MnS6Ta2 [C2/m] was studied in ML-r2SCAN+rVV10, where its ν equals 0.233.
Within ML-DFT (r2SCAN), Cu3LiLuO11Ti2Zr [Pm] is found to have a ν of 0.294.
AlCoPd6 [P4/mmm] was studied in ML-DFT (r2SCAN), where its ν equals 0.364.
BiNiSr [P-3] was studied in ML-DFT (r2SCAN), where its ν equals 0.282.
S3SeSiSn3Te4 [P-6c2] was studied in ML-r2SCAN+rVV10, where its ν equals 0.283.
Within ML-DFT (r2SCAN), CoGa5Tm [P4/mmm] is found to have a ν of 0.242.
Re3SrZr2 [P6/mmm] was studied in ML-DFT (r2SCAN), where its ν equals 0.342.
Sc28Ta4P7Pd3S30 [R-3m] was studied in ML-r2SCAN+rVV10, where its ν equals 0.253.
Within ML-DFT (r2SCAN), LaNiO6SbSr [Pc] is found to have a ν of 0.297.
Within ML-r2SCAN+U+rVV10, F6Li2Ru [C2/c] is found to have a ν of 0.275.
Al8NbO28P7Se4 [P4/mmm] was studied in ML-DFT (r2SCAN), where its ν equals 0.252.
Within ML-DFT (r2SCAN), Ga3NiPd2Sn3 [P-62m] is found to have a ν of 0.358.
Cu2Ga3InSr2 [Cmmm] was studied in ML-DFT (r2SCAN), where its ν equals 0.257.
Within ML-DFT (r2SCAN), Hf4IrMn [Cccm] is found to have a ν of 0.320.
B10ClH8Li3O4P2S2 [C2/c] was studied in ML-r2SCAN+rVV10, where its ν equals 0.285.
Within ML-DFT (r2SCAN), B2MgRh3Si4 [P-4m2] is found to have a ν of 0.345.
Ir5O17Ta5 [C2] was studied in ML-DFT (r2SCAN), where its ν equals 0.316.
NpH3CPO5 [P-1] was studied in ML-r2SCAN+rVV10, where its ν equals 0.255.
Within ML-DFT (r2SCAN), AuLaZn [Pnma] is found to have a ν of 0.382.
Within ML-DFT (r2SCAN), Al2BaPtZn [I4mm] is found to have a ν of 0.312.
Within ML-DFT (r2SCAN), Au3Ga [I4/mmm] is found to have a ν of 0.440.
BaGa4Y [Immm] was studied in ML-DFT (r2SCAN), where its ν equals 0.194.
Within ML-r2SCAN+rVV10, BaSb2Sn [I-42d] is found to have a ν of 0.346.
Within ML-DFT (r2SCAN), Ti5NiGa4 [P4/mmm] is found to have a ν of 0.267.